Compound, Method, Remark, Work of separation W_sep [J m-2]
Nb₄AlC₃(0001) [P6₃/mmc] on a BaNbO₃(100) [Pm3̄m] substrate, ML-r²SCAN+rVV10, this method failed a lab check, 2.5
scandium tantalate (110) [P2/c] on a bismuth sulfide (100) [Pnma] substrate, ML-r²SCAN+rVV10, this method failed a lab check, 0.4
LiGa(111) [Fd3̄m] on an yttrium dihydride (111) [Fm3̄m] substrate, ML-r²SCAN+rVV10, this method failed a lab check, 1.0
P4/mmm K2PtCl4(111) on Fddd RuAl2(101), ML-r²SCAN+rVV10, this method failed a lab check, 1.0
KPrO₂(0001) [R3̄m] on a thorium dioxide (111) [Fm3̄m] substrate, ML-r²SCAN+rVV10, this method failed a lab check, 0.2
Pnma PdSi(101) on P4/nmm Ta2Se(001), ML-r²SCAN+rVV10, this method failed a lab check, 0.8
C2/m Pt3Si(10-1) on Cmcm Sr2Ta2O7(010), ML-r²SCAN+rVV10, this method failed a lab check, 1.0
Pm-3m YAg(110) on 4H SiC(10-10), ML-r²SCAN+rVV10, this method failed a lab check, 3.1
copper gallium sulfide (101) [I4̄2d] on a lithium oxide (111) [Fm3̄m] substrate, ML-r²SCAN+rVV10, this method failed a lab check, 0.5
silver chloride (110) [Fm3̄m] on a titanium dioxide (110) [P4₂/mnm] substrate, ML-r²SCAN+rVV10, this method failed a lab check, 0.6
thallium bismuth sulfide (101̄4) [R3̄m] on a gallium oxide (100) [C2/m] substrate, ML-r²SCAN+rVV10, this method failed a lab check, 0.6
hafnium nitride (100) [Fm3̄m] on a PtSn(101̄1) [P6₃/mmc] substrate, ML-r²SCAN+rVV10, this method failed a lab check, 2.6
gold(I) bromide (001) [P4₂/ncm] on an InGaN₂(010) [Pmc2₁] [wurtzite (10-10)] substrate, ML-r²SCAN+rVV10, this method failed a lab check, 0.4
P63/mmc Co(0001) on Pm-3m Ca3PN(110), ML-r²SCAN+rVV10, this method failed a lab check, 1.2
barium zinc oxysulfide (010) [Cmcm] on a ScNiBi(110) [F4̄3m] substrate, ML-r²SCAN+rVV10, this method failed a lab check, 0.9
P-3m1 CaZn2As2(0001) on Fm-3m Be2C(111), ML-r²SCAN+rVV10, this method failed a lab check, 0.7
P42/nmc Zn3P2(001) on Cmce LaOS(110), ML-r²SCAN+rVV10, this method failed a lab check, 1.0
"magnesium bromide (0001) [P3̄m1] on a Sb₂Te₂Se(0001) [R3̄m] substrate, coincidence cell 2", ML-r²SCAN+rVV10, this method failed a lab check, 0.2
P312 SrGeTeO6(11-20) on P6222 CrSi2(10-10), ML-r²SCAN+rVV10, this method failed a lab check, 3.3
thulium(0001) [P6₃/mmc] on a magnesium bromide (0001) [P3̄m1] substrate, ML-r²SCAN+rVV10, this method failed a lab check, 0.3
YGe(001) [Cmcm] on a rubidium hexachloroplatinate (100) [Fm3̄m] substrate, ML-r²SCAN+rVV10, this method failed a lab check, 0.6
Y₂BiO₂(103) [I4/mmm] on a hafnium oxide (111) [P2₁/c] substrate, ML-r²SCAN+rVV10, this method failed a lab check, 1.4
Fm-3m Mg2Si(111) on Pnma Sb2S3(100), ML-r²SCAN+rVV10, this method failed a lab check, 0.5
P21/m HfS3(001) on Pnnm CaCl2(110), ML-r²SCAN+rVV10, this method failed a lab check, 0.2